Estimated by a model fitted to DFT

Q: What does estimated r2SCAN+rVV10 give for cubic copper(111) deposited on cubic TmAu(111)?
A: The W_sep is 2.68 J/m2.

Q: What does estimated r2SCAN+rVV10 give for Ag(001) on Ta-ended TaB2(0001) (aluminium diboride structure) (remark: this method has passed no lab check, and failed one on pairs that react)?
A: The W_sep is 3.21 J/m2.

Q: What does estimated r2SCAN+rVV10 give for cubic nickel monoaluminide (111) deposited on monoclinic Nb6C5(110)?
A: The W_sep is 4.09 J/m2.

Task: estimate the estimated r2SCAN+rVV10 result for cubic cobalt monosilicide (100) deposited on cubic lithium iodide (110) (remark: this method failed a lab check: work of separation).
Answer: W_sep 0.5 J/m2